Rough figures, taken from calculations and perturbed at random

approximate HSE06 predicts that vacancy-mediated N diffusion on the Ge sublattice in Ge (doubly negative, unpaired electrons: 1) (remark: The search reached its limit of time before it had tried every likely hop, so a lower path is likelier than usual; r2SCAN's barrier changed by +0.30 eV from the smaller supercell to the larger, so it may not be converged in the cell's size; At the lowest form or the saddle a carrier is only weakly bound, and spreads over much of the supercell) has an E<sub>m</sub> (3D) of 2.66 eV.
approximate r2SCAN gives S interstitial migration in β-Si<sub>3</sub>N<sub>4</sub> (doubly negative) a migration energy barrier along the [0 0 1] direction of 0.19 eV.
approximate HSE06 gives Mn migration by the interstitial mechanism in ZnTe (F-43m) (zinc-blende, charge +1, unpaired electrons: 4) an E<sub>m</sub> (3D) of 0.32 eV.
approximate HSE06 gives P interstitial migration in AlAs (singly positive) an E<sub>m</sub> (3D) of 0.54 eV.
approximate HSE06 gives Ga migration by the vacancy mechanism in Sc2O3 (Ia-3) (bixbyite, on Sc's site, paired with a vacancy of Sc, charge -3) an E<sub>m</sub> (3D) of 2.09 eV.
approximate r2SCAN gives Ni interstitial migration in GaN (net charge 0) a migration barrier within the (0 0 1) plane of 1.01 eV.
approximate r2SCAN gives Hf migration by the interstitial mechanism in ZnS (F-43m) (zinc-blende, charge +4) (remark: In r2SCAN a form with the displaced host atom further from the guest, or the host further rearranged, lies up to 0.3 eV below the lowest compact form) an E<sub>m</sub> (3D) of 0.28 eV.
approximate HSE06 gives Pt interstitial migration in rutile TiO<sub>2</sub> (doubly positive) a migration energy barrier along the [0 0 1] direction of 1.07 eV.
approximate HSE06 predicts that Ge interstitial migration in GaP (net charge 0) has an E<sub>m</sub> (3D) of 1.02 eV.
approximate r2SCAN gives Pd interstitial migration in β-Ga<sub>2</sub>O<sub>3</sub> (net charge 0) a migration energy barrier along the [0 1 0] direction of 0.38 eV.
approximate r2SCAN predicts that Pd interstitial migration in θ-Al<sub>2</sub>O<sub>3</sub> (doubly positive) has a migration energy barrier along the [0 1 0] direction of 1.01 eV.
approximate r2SCAN gives Cl migration by the vacancy mechanism in GeO2 (P3121) (α-quartz, on O's site, paired with a vacancy of O, charge +1) a migration energy barrier along the [0 0 1] direction of 3.18 eV.